Machine-learning estimates, not calculations

GaAs [F-43m], interstitially diffusing O [0], zinc-blende
functional: surrogate r2SCAN
migration enthalpy: 1.96 eV

θ-Al2O3, fluorine atom occupying an oxygen site beside copper on the aluminum site
functional: estimated HSE06
complex binding energy with E_F at mid-gap: 1.58 eV

wurtzite GaN, Sn on the Ga sublattice next to one Y atom in place of a host Ga atom
functional: ML-HSE06
E_B (neutral): -0.03 eV

α-quartz SiO2, defect pair of Hf replacing Si and a vanadium interstitial
functional: estimated HSE
remark: shallow levels aren't counted
transition level above valence band (+1/0): 5.27 eV

C-type Y2O3, Li atom occupying an Y site beside a Fe_Y substitution
functional: estimated HSE06
remark: shallow levels aren't counted
ε(0/-1) referenced to the valence band edge: 1.34 eV

wurtzite BeO, interstitial Co and Te occupying one O site side by side
functional: ML-estimated HSE06
remark: shallow levels aren't counted
charge transition level (+3/+2) below the conduction band minimum: 8.38 eV

4H-SiC, Mo_Si-F_i pair
functional: surrogate HSE06
binding energy (positive if they attract) (Fermi level at mid-gap): 1.08 eV

HfZrO4 [Pc], interstitial Fe atom [+4], ordered ferroelectric
functional: ML-predicted r2SCAN
kinetic barrier to long-range diffusion: 2.24 eV

monoclinic HfO2, first-neighbour pair formed by a single B atom replacing Hf and the Ti_Hf substitutional defect
functional: ML-estimated HSE06
remark: shallow levels aren't counted
ε(-2/-3) − E_V: 5.24 eV

GaSb, Ni substituting Ga and migrating via a Ga vacancy [+2], zinc-blende
functional: ML-estimated r2SCAN
kinetic barrier to long-range diffusion: 1.5 eV

YF3 [Pnma], interstitial Cr diffusion, orthorhombic, charge +1
functional: ML-r2SCAN
activation energy for migration: 1.29 eV

silicon, Li_i-Mn_i complex
functional: ML-predicted HSE06
binding energy of the neutral pair: 0.49 eV